Approximate values: calculated results with some random noise added.

As for a substitutional nitrogen impurity at the oxygen site neighboring an interstitial hydrogen atom in hexagonal La₂O₃, the pairing energy (N_O (q = -1) + Hᵢ (q = +1) -> (N_O–Hᵢ) (q = 0), isolated defects minus complex) with approximate r²SCAN comes out at about 1.8 eV.
This section concerns the O-doped Mo Σ17(530) grain boundary (interstitial site 1), whose segregation energy normalised per defect in approximate r²SCAN is -2.4 eV.
In this work, the energy of segregation from the bulk for substitutional B on Si site 1 of plane 5, with 4 Si nearest neighbors, in sample 26 of an amorphous Ti₀.₅₀Si₀.₅₀ contact to Si at the approximate r²SCAN (VASP, relaxed) level is about -0.90 eV.
Approximate HSE06 pairing energy (As_Si (q = +1) + Cᵢ (q = +2) -> (As_Si–Cᵢ) (q = +3), isolated defects minus complex) for a substitutional arsenic impurity at the silicon site neighboring a carbon self-interstitial in 4H-CSi: -1.6 eV.
Note on Ag(111) in contact with Bi₂O₃(1̄01): φBn with approximate r²SCAN+rVV10 with HSE06 band edges is 2.0 eV.
For the solute segregation energy ΔE_seg referenced to a bulk-like site in Si of the Ge/Si(001) heterojunction with Ga on an interfacial Ge or Si site (0.84×10¹⁴/cm²), approximate r²SCAN yields about -0.44 eV.
